Task: estimate the ML-DFT (r2SCAN) result for monoclinic Cs3Na2As3P5S2 (Pm).
Answer: vib. free energy (298 K) -33 meV per atom

Task: estimate the ML-r2SCAN+rVV10 result for monoclinic Ag2AtF·H2O (P2_1).
Answer: vib. free energy (298 K) 49 meV per atom

Task: estimate the ML-r2SCAN+rVV10 result for NaTl5Zn3Te6Pd3 (P21/m).
Answer: vib. free energy (298 K) -78 meV per atom

Task: estimate the ML-DFT (r2SCAN) result for MgZnSi2P4 (Amm2).
Answer: vib. free energy (298 K) 21 meV per atom

Q: What does ML-DFT (r2SCAN) give for rhombohedral Ba7Sn(BO3)6 (R-3)?
A: The vib. free energy (298 K) is 49 meV per atom.

Q: What does ML-DFT (r2SCAN) give for cubic LaAl3 (lanthanum trialuminide) (Pm-3m)?
A: The vib. free energy (298 K) is -14 meV per atom.

Task: estimate the ML-r2SCAN+U result for orthorhombic K2V(SO4)F3 (Pbcn).
Answer: vib. free energy (298 K) 31 meV per atom

Task: estimate the ML-r2SCAN+rVV10 result for K2Na4O3 (P-1).
Answer: vib. free energy (298 K) -2 meV per atom

Task: estimate the ML-DFT (r2SCAN) result for Sr5Ga2N4 (Cmce).
Answer: vib. free energy (298 K) -7 meV per atom

Q: What does ML-DFT (r2SCAN) give for Ti2Al (I41/amd)?
A: The vib. free energy (298 K) is 8 meV per atom.

Task: estimate the ML-DFT (r2SCAN) result for hexagonal AuGe4N3 (P6_3/mmc).
Answer: vib. free energy (298 K) 24 meV per atom

Task: estimate the ML-r2SCAN+rVV10 result for La9I5Cl22 (Cmcm).
Answer: vib. free energy (298 K) -40 meV per atom

Task: estimate the ML-r2SCAN+rVV10 result for tetragonal TiCoZnSb2 (I4/mmm).
Answer: vib. free energy (298 K) -30 meV per atom

Task: estimate the ML-r2SCAN+U result for triclinic Ba12Sr12V7GaO40 (P-1).
Answer: vib. free energy (298 K) 11 meV per atom

Q: What does ML-r2SCAN+U give for orthorhombic Cr(PO4)Cl (Cmcm)?
A: The vib. free energy (298 K) is 60 meV per atom.

Task: estimate the ML-DFT (r2SCAN) result for tetragonal Rh2WO6 (I4/m).
Answer: vib. free energy (298 K) 53 meV per atom

Task: estimate the ML-DFT (r2SCAN) result for cubic Y4RuAl12 (Im-3m).
Answer: vib. free energy (298 K) 0 meV per atom

Q: What does ML-r2SCAN+rVV10 give for rhombohedral FeGa2Se4 (R-3)?
A: The vib. free energy (298 K) is -30 meV per atom.

Task: estimate the ML-DFT (r2SCAN) result for YRh3 (R-3m).
Answer: vib. free energy (298 K) -33 meV per atom

Task: estimate the ML-r2SCAN+rVV10 result for trigonal Mg2AgBr5 (P3).
Answer: vib. free energy (298 K) -49 meV per atom

Task: estimate the ML-DFT (r2SCAN) result for TbAsO4 (I41/amd).
Answer: vib. free energy (298 K) 45 meV per atom

Task: estimate the ML-r2SCAN+rVV10 result for triclinic LaZn3Cd3Si3As9 (P-1).
Answer: vib. free energy (298 K) -27 meV per atom

Q: What does ML-DFT (r2SCAN) give for trigonal Na10Sr3Al2Sn12Ru4 (P-3m1)?
A: The vib. free energy (298 K) is -45 meV per atom.

Task: estimate the ML-DFT (r2SCAN) result for orthorhombic Co5Ga (Cmmm).
Answer: vib. free energy (298 K) -5 meV per atom

Task: estimate the ML-DFT (r2SCAN) result for La2STeF2 (P63/m).
Answer: vib. free energy (298 K) -21 meV per atom

Task: estimate the ML-DFT (r2SCAN) result for monoclinic Bi2O(PO4) (C2/c).
Answer: vib. free energy (298 K) 29 meV per atom

Task: estimate the ML-DFT (r2SCAN) result for Cs2Cu3P4O12Br4 (P21/c).
Answer: vib. free energy (298 K) 29 meV per atom

Task: estimate the ML-DFT (r2SCAN) result for triclinic Na8Sr7TiPb7O20 (P-1).
Answer: vib. free energy (298 K) 0 meV per atom

Q: What does ML-r2SCAN+rVV10 give for MgCd3S4 (P-43m)?
A: The vib. free energy (298 K) is -19 meV per atom.

Task: estimate the ML-r2SCAN+U result for orthorhombic YAlB2O6 (P2_12_12_1).
Answer: vib. free energy (298 K) 89 meV per atom

Q: What does ML-DFT (r2SCAN) give for orthorhombic La2MnInSe5 (Cmc2_1)?
A: The vib. free energy (298 K) is -50 meV per atom.

Q: What does ML-DFT (r2SCAN) give for orthorhombic LaOs3O6 (Cmmm)?
A: The vib. free energy (298 K) is 35 meV per atom.